Machine-learning estimates, not calculations

With ML-r2SCAN+rVV10, we obtain for orthorhombic Ni₃B(001) on fcc Pt(111) a work of separation of 4.69 J/m².